Surrogate-model predictions

CdTe [F-43m], Ca migration by the vacancy mechanism, zinc-blende, on Cd's site, paired with a vacancy of Cd, charge -2 by estimated r²SCAN -> migration barrier 1.25 eV
4H-SiC, Sc substitutional on Si paired with a Mg substitutional on C by surrogate HSE (remark: shallow levels aren't counted) -> donor level (1+/0) above E$_v$ 1.08 eV
rutile SnO$_2$, Sc substitutional on Sn paired with a Na substitutional on Sn by ML-HSE -> pair binding energy (positive means attraction) for Na$_{Sn}^{1-}$ + Sc$_{Sn}^{1-}$ → (Na$_{Sn}$–Sc$_{Sn}$)$^{2-}$ 0.5 eV
CaF2 [Fm-3m], Na on Ca's site next to Si on Ca's site by ML-HSE (remark: shallow levels aren't counted) -> double donor level (2+/1+) above E$_v$ 0.75 eV
bixbyite In$_2$O$_3$ [Ia$\bar{3}$, no. 206], H interstitial paired with a P substitutional on O by surrogate HSE (remark: shallow levels aren't counted) -> transition level (2+/0) above E$_v$ 1.67 eV
theta-Al2O3 [C2/m], Ta on Al's site next to a vacancy of O by surrogate HSE -> pair binding energy (positive means attraction) for Ta$_{Al}^{0}$ + V$_{O}^{0}$ → (Ta$_{Al}$–V$_{O}$)$^{0}$ 1.26 eV
alpha-quartz SiO2 [P3221], Ag on Si's site next to Sn on Si's site by ML-HSE -> pair binding energy (positive means attraction) for Ag$_{Si}^{2-}$ + Sn$_{Si}^{0}$ → (Ag$_{Si}$–Sn$_{Si}$)$^{2-}$ 0.27 eV
β-Ga2O3 [C2/m], Sb on Ga's site next to interstitial Be by surrogate HSE -> pair binding energy (positive means attraction) for Sb$_{Ga}^{0}$ + Be$_{i}^{0}$ → (Sb$_{Ga}$–Be$_{i}$)$^{0}$ 0.57 eV
HfO2 [P21/c], Pd migration by the interstitial mechanism, monoclinic, charge +1 by ML-r²SCAN -> migration barrier 2.84 eV
GaN, Te substitutional on N paired with a Fe substitutional on Ga by estimated HSE -> pair binding energy (positive means attraction) for Fe$_{Ga}^{1-}$ + Te$_{N}^{1+}$ → (Fe$_{Ga}$–Te$_{N}$)$^{0}$ 1.11 eV
Ge, Ni interstitial paired with a S substitutional by ML-predicted HSE -> pair binding energy (positive means attraction) for E$_F$ at the CBM 0.46 eV
C [Fd-3m], P on C's site next to interstitial O by ML-HSE -> pair binding energy (positive means attraction) for neutral pair from neutral constituents 0.85 eV